ML estimates for possibly hypothetical materials (not first-principles results).

When single-layer zirconium disulfide supported on 1T-TaS2 is calculated with ML-r²SCAN+rVV10 with HSE06 band edges (remark: this method failed a lab check), the Schottky barrier to the conduction band is 0.35 eV. When monolayer BiOCl on Fe(110) is calculated with ML-r²SCAN+rVV10 with HSE06 band edges (remark: this method failed a lab check), the Schottky barrier to the conduction band is -0.40 eV. We ran ML-r²SCAN+rVV10 with HSE06 band edges on single-layer gallium telluride supported on molybdenum disilicide (110) (remark: this method failed a lab check) and found that its Schottky barrier to the conduction band is 0.49 eV. When single-layer MoSSe (S side down) supported on Cu3Au(111) is calculated with ML-r²SCAN+rVV10 with HSE06 band edges (remark: this method failed a lab check), the Schottky barrier to the conduction band is 0.39 eV. When single-layer zirconium diselenide supported on purple plague (111) is calculated with ML-r²SCAN+rVV10 with HSE06 band edges (remark: this method failed a lab check), the Schottky barrier to the conduction band is 0.25 eV. When single-layer tin disulfide supported on Ti2CCl2 is calculated with ML-r²SCAN+rVV10 with HSE06 band edges (remark: this method failed a lab check), the Schottky barrier to the conduction band is 0.25 eV. We ran ML-r²SCAN+rVV10 with HSE06 band edges on monolayer GeS on NbS2 (remark: this method failed a lab check) and found that its Schottky barrier to the conduction band is 2.21 eV. We ran ML-r²SCAN+rVV10 with HSE06 band edges on monolayer BiOCl on VTe2 (remark: this method failed a lab check) and found that its Schottky barrier to the conduction band is 0.18 eV. We ran ML-r²SCAN+rVV10 with HSE06 band edges on monolayer MoSe2 on ZrSiS (remark: this method failed a lab check) and found that its Schottky barrier to the conduction band is 1.06 eV. When single-layer gallium(II) sulfide supported on zirconium carbide (100) is calculated with ML-r²SCAN+rVV10 with HSE06 band edges (remark: this method failed a lab check), the Schottky barrier to the conduction band is 0.35 eV. We ran ML-r²SCAN+rVV10 with HSE06 band edges on single-layer phosphorene supported on purple plague (111) (remark: this method failed a lab check) and found that its Schottky barrier to the conduction band is 0.42 eV. When monolayer PdSe2 on Fe(100) is calculated with ML-r²SCAN+rVV10 with HSE06 band edges (remark: this method failed a lab check), the Schottky barrier to the conduction band is 1.21 eV. When single-layer tin disulfide supported on zirconium silicon selenide is calculated with ML-r²SCAN+rVV10 with HSE06 band edges (remark: this method failed a lab check), the Schottky barrier to the conduction band is 0.28 eV. We ran ML-r²SCAN+rVV10 with HSE06 band edges on single-layer phosphorene supported on AuIn2(111) (remark: this method failed a lab check) and found that its Schottky barrier to the conduction band is 0.37 eV. We ran ML-r²SCAN+rVV10 with HSE06 band edges on single-layer tin monosulfide supported on nickel disilicide (111) (remark: this method failed a lab check) and found that its Schottky barrier to the conduction band is 1.02 eV. We ran ML-r²SCAN+rVV10 with HSE06 band edges on single-layer molybdenum disulfide supported on Pt3Sn(111) (remark: this method failed a lab check) and found that its Schottky barrier to the conduction band is 0.69 eV. When single-layer molybdenum diselenide supported on Ta2Se is calculated with ML-r²SCAN+rVV10 with HSE06 band edges (remark: this method failed a lab check), the Schottky barrier to the conduction band is 0.29 eV. We ran ML-r²SCAN+rVV10 with HSE06 band edges on single-layer tin selenide supported on antimony(0001) (remark: this method failed a lab check) and found that its Schottky barrier to the conduction band is 0.89 eV. We ran ML-r²SCAN+rVV10 with HSE06 band edges on single-layer tungsten diselenide supported on tantalum nitride (100) (remark: this method failed a lab check) and found that its Schottky barrier to the conduction band is 0.44 eV. When single-layer antimonene supported on cobalt(10-10) is calculated with ML-r²SCAN+rVV10 with HSE06 band edges (remark: this method failed a lab check), the Schottky barrier to the conduction band is 0.90 eV. When monolayer MoSi2N4 on NbC(100) is calculated with ML-r²SCAN+rVV10 with HSE06 band edges (remark: this method failed a lab check), the Schottky barrier to the conduction band is 0.05 eV. We ran ML-r²SCAN+rVV10 with HSE06 band edges on monolayer ZrS3 on Cd(10-10) (remark: this method failed a lab check) and found that its Schottky barrier to the conduction band is 0.05 eV. We ran ML-r²SCAN+rVV10 with HSE06 band edges on single-layer indium monoselenide supported on iridium ditelluride (remark: this method failed a lab check) and found that its Schottky barrier to the conduction band is 0.84 eV. When single-layer WSSe (Se side down) supported on dicalcium nitride is calculated with ML-r²SCAN+rVV10 with HSE06 band edges (remark: this method failed a lab check), the Schottky barrier to the conduction band is 0.48 eV.